Estimates from a network trained on simulations (not calculations).

- O2Sn3Sr6 (space group I4/mmm, No. 139), (001)-oriented surface: ML-r²SCAN+rVV10 scalar surface stress ½ Tr f (positive if tensile) 0.5 N/m
- Hf2Al3Ga6Sb3S4 (space group P-4m2), (100) surface: ML-r2SCAN scalar surface stress ½ Tr f (positive if tensile) 0.6 N/m
- BiNa3O6Sr2 (space group Fddd, No. 70), (010)-oriented surface: ML-r2SCAN scalar surface stress ½ Tr f (positive if tensile) 0.8 N/m
- BaCd5Sb2WO12 (space group I-4), (101) surface: ML-r2SCAN scalar surface stress ½ Tr f (positive if tensile) 0.1 N/m
- Al7Cu2Sr3 (space group R-3m, No. 166), (0001)-oriented surface: ML-r2SCAN scalar surface stress ½ Tr f (positive if tensile) 1.6 N/m
- B2NiTa (space group Pnma, No. 62), (100)-oriented surface: ML-r2SCAN scalar surface stress ½ Tr f (positive if tensile) 3.0 N/m
- Ti3B4 (space group Immm), (011) surface: ML-r2SCAN scalar surface stress ½ Tr f (positive if tensile) 1.9 N/m
- AuGeTe (space group P3m1, No. 156), (10-13)-oriented surface: ML-r2SCAN scalar surface stress ½ Tr f (positive if tensile) 0.6 N/m